Rough figures, taken from calculations and perturbed at random

{"compound": "monoclinic HfO2", "space_group": "P21/c", "system": "Ta substituting for Hf and Ca occupying one Hf site side by side", "method": "approximate HSE06", "thermodynamic charge transition level (-1/-2) from the valence band [eV]": 5.09}
{"compound": "4H-SiC", "space_group": "P63mc", "system": "P occupying one C site and substitutional F on the C site on neighbouring sites", "method": "approximate HSE06", "binding energy (positive if they attract) (between neutral defects) [eV]": 2.38}
{"compound": "wurtzite GaN", "system": "nearest-neighbour pair of C occupying one Ga site and B at a site normally held by Ga", "method": "approximate HSE06", "energy gain upon B_Ga(0) + C_Ga(+2) → B_Ga–C_Ga(+2) [eV]": 0.94}